Machine-learning estimates for real and hypothetical materials (not simulated directly)

* In0.1875Ga0.8125Sb/Hg0.1875Zn0.8125Te on GaSb(001): ML-HSE06 + spin-orbit coupling (remark: this method failed a lab check) ΔEv (In0.1875Ga0.8125Sb relative to Hg0.1875Zn0.8125Te) 0.60 eV
* Sr2Zr3O8 (C2/m, no. 12), Pr-for-Sr substitution, under the most favorable growth conditions for the defect: ML-r2SCAN with HSE06 band edges (remark: further charges may be stable) formation energy with the Fermi level at midgap -1.82 eV
* CsPr2(TeN2)2F3 (C2/c, no. 15), 300 K: ML-r²SCAN lattice thermal conductivity without isotope scattering 1.58 W/m·K
* YRuH2 (Pnma): ML-r²SCAN intrinsic resistivity at 300 K 49 micro-ohm cm
* Ba2SrO3 (Immm, no. 71), Tb-for-Sr substitution: ML-r2SCAN with HSE06 band edges (remark: further charges may be stable; 4f levels left out) ε(0/1-) − Ev 3.83 eV
* SrSb4O11(0001) slab (P6322, no. 182): ML-r²SCAN ionization potential (IP) 5.39 eV
* FeCo3Pd5Pt3 (P4/mmm), (001) surface: ML-r²SCAN work function 4.79 eV
* Ac2Tl2Pb6I2O11 (P21/m, no. 11): ML-r²SCAN r2SCAN high-frequency relative permittivity 5.30
* Bi2TeSClF (Pc, no. 7), 300 K: ML-r2SCAN+rVV10 lattice thermal conductivity without isotope scattering 1.04 W/m·K
* In2SbAs (P-4m2, no. 115), In vacancy migration, ion charge: 3, path: the easiest: ML-HSE06 on a learned potential's paths migration energy ΔEm 1.35 eV
* Ba2SrCeO6 (C2/m, no. 12): ML-r²SCAN effective mass of a hole (m*h) 3.5 m_e
* Pb9(ClO4)2F16 (R-3): ML-r2SCAN+rVV10 conduction-band effective mass 3.3 m_e
* Al (Fm-3m), dilute Y solute: ML-r²SCAN solution enthalpy referenced to the pure solute element -0.67 eV
* BaYAlTiO6 (Cm, no. 8): ML-r²SCAN ΔEf -3.47 eV atom⁻¹
* K (110)/CeO2 (111) (fluorite structure): ML-r2SCAN+rVV10 with HSE06 band edges Ec − EF at the interface 0.67 eV
* amorphous Fe84B12Nb4: ML-r²SCAN (remark: a learned potential made the glass) dens. 7.56 g cm⁻³
* amorphous Sb42Ge6Se52: ML-r2SCAN+rVV10 (remark: a learned potential made the glass) dens. 5.24 g cm⁻³
* B2 TiTc (100)/orthorhombic GeAsSe (001) interface, lattice match 2: ML-r2SCAN+rVV10 with HSE06 band edges (remark: this method failed a lab check) Ec − EF at the interface 1.26 eV
* Ca2IBr3 (P-3m1): ML-r2SCAN+rVV10 predicted band-gap energy 4.53 eV
* FrCs2VH7 (Amm2, no. 38): ML-r²SCAN predicted band-gap energy 1.31 eV
* LiV2Ge4O9 (Pnma): ML-r²SCAN (remark: without LO-TO splitting) highest phonon wavenumber at q = 0 (without LO–TO splitting) 818 cm^-1
* RbVH2Cl8 (P-421m, no. 113): ML-r2SCAN+rVV10 conduction-band effective mass 6.9 m_e
* P-62m CaAgP(10-10) on I4/mmm La2O2Te(103): ML-r2SCAN+rVV10 with HSE06 band edges ΔEv (CaAgP relative to La2O2Te) 1.44 eV
* a-SiAsSe (atomic ratio Si:As:Se = 31:16:53): ML-r2SCAN+rVV10 (remark: a learned potential made the glass) elastic modulus 16.6 GPa